Machine-learning estimates for materials that may not exist (not simulated directly)

Crystal, Method, Valence offset (film less substrate) [eV]
"Pnnm In4Se3(010) on Pm-3m SrTiO3(110), fit 3", ML-r2SCAN+rVV10 with HSE06 band edges, 2.65
PbTe (100) with an In4Se3 (010) overlayer, ML-r2SCAN+rVV10 with HSE06 band edges, 0.13
"MgSe2 (110) with a Bi2O2Se (112) overlayer, lattice match 2", ML-r2SCAN+rVV10 with HSE06 band edges, -0.17
SiO2 (100) (I-42d) with an InGaSb2 (100) [zincblende (110)] overlayer, ML-r2SCAN+rVV10 with HSE06 band edges, 4.48